Surrogate-model predictions

| Compound | Theory | Remark | Work of separation [J/m²] |
|---|---|---|---|
| hexagonal Zr2InN(0001) grown on cubic Fe3Si(100) | estimated r2SCAN+rVV10 | - | 4.24 |
| cubic LiTl(100) grown on rhombohedral MgAl2Se4(0001) | estimated r2SCAN+rVV10 | this method failed a lab check: work of separation | 0.53 |
| hexagonal WN(0001) grown on hexagonal VB2(10-11) | estimated r2SCAN+rVV10 | - | 5.45 |
| P63/mmc NiAs(10-10) on C2/m TaSb2(20-1) | estimated r2SCAN+rVV10 | - | 1.34 |
| cubic Mo3Si(111) grown on tetragonal Ti5Si4(100) | estimated r2SCAN+rVV10 | - | 4.52 |
| monoclinic HfTe3(001) grown on cubic Si(100) | estimated r2SCAN+rVV10 | this method failed a lab check: work of separation | 0.9 |
| tetragonal NbP(001) grown on tetragonal OsAl2(110) | estimated r2SCAN+rVV10 | this method failed a lab check: work of separation | 4.33 |
| cubic LaBi(100) grown on tetragonal TiAl(001) | estimated r2SCAN+rVV10 | - | 2.19 |